Machine-learning estimates, not calculations

Task: estimate the estimated r²SCAN+rVV10 result for P4/mmm MnIr(110) on Cc Cu2SiSe3(010) (remark: this method failed a lab check: work of separation).
Answer: work of separation (WoS) 2.3 J/m2

Task: estimate the estimated r²SCAN+rVV10 result for a film of Pd₃Sn (110) on SrAu₂O₄ (110) (remark: this method failed a lab check: work of separation).
Answer: work of separation (WoS) 2.4 J/m2

Task: estimate the estimated r²SCAN+rVV10 result for a film of Ta₂C (101̄0) on V₃Ge (100).
Answer: work of separation (WoS) 5.6 J/m2

Task: estimate the estimated r²SCAN+rVV10 result for the V (110)/B-ended aluminium diboride-type AlB₂ (0001) interface (remark: this method has passed no lab check, and failed one on pairs that react).
Answer: interfacial cleavage energy 5.6 J/m2